Estimated by a model fitted to DFT

Task: estimate the ML-r²SCAN+rVV10 result for a film of hexagonal Ho(0001) on orthorhombic YGe(111).
Answer: work of separation 2.2 J/m²

Q: What does ML-r²SCAN+rVV10 give for a film of MgCu2-type HfMo2(100) on orthorhombic Sb2S3(100) (remark: this method failed a lab check: work of separation)?
A: The work of separation is 3.7 J/m².

Task: estimate the ML-r²SCAN+rVV10 result for I4/mmm VNi3(112) on P-3m1 Sb2Te(0001).
Answer: work of separation 2 J/m²

Q: What does ML-r²SCAN+rVV10 give for the interface between RuAl(110) and Na2O(110) (antifluorite type) (remark: this method failed a lab check: a work of adhesion's change between two substrates)?
A: The work of separation is 1.3 J/m².

Q: What does ML-r²SCAN+rVV10 give for a film of cubic ZrMo2(111) on hexagonal ZrNi3(0001)?
A: The work of separation is 4.8 J/m².

Q: What does ML-r²SCAN+rVV10 give for a film of orthorhombic V3B4(110) on hexagonal VP(10-10)?
A: The work of separation is 3.1 J/m².

Task: estimate the ML-r²SCAN+rVV10 result for P42/mnm MgF2(110) on R-3m NaRhO2(10-14).
Answer: work of separation 0.9 J/m²

Task: estimate the ML-r²SCAN+rVV10 result for a film of cubic YZn(100) on hexagonal Mg(0001).
Answer: work of separation 1.8 J/m²

Task: estimate the ML-r²SCAN+rVV10 result for Cmcm HfTe5(021) on P63/mmc Re(10-11).
Answer: work of separation 2.6 J/m²

Q: What does ML-r²SCAN+rVV10 give for the interface between Nb(110) and BaSO4(100) (baryte type) (remark: this method failed a lab check: a work of adhesion's change between two substrates)?
A: The work of separation is 0.9 J/m².

Task: estimate the ML-r²SCAN+rVV10 result for a film of rhombohedral NaErS2(0001) on orthorhombic YF3(101).
Answer: work of separation 0.5 J/m²

Task: estimate the ML-r²SCAN+rVV10 result for R-3 YI3(0001) on P-3m1 CaMg2As2(0001).
Answer: work of separation 0.3 J/m²

Q: What does ML-r²SCAN+rVV10 give for a film of tetragonal Sr4P2O(001) on trigonal CdAs2O6(10-12)?
A: The work of separation is 2.3 J/m².

Q: What does ML-r²SCAN+rVV10 give for Im-3m Ra(110) on Pbam Y4C5(010)?
A: The work of separation is 1.3 J/m².

Task: estimate the ML-r²SCAN+rVV10 result for P-6m2 LiPd(10-10) on P6/mmm ThNi2(10-10).
Answer: work of separation 3.5 J/m²

Q: What does ML-r²SCAN+rVV10 give for a film of tetragonal Ta4N5(001) on scheelite HfGeO4(001) (remark: this method failed a lab check: work of separation)?
A: The work of separation is 2.2 J/m².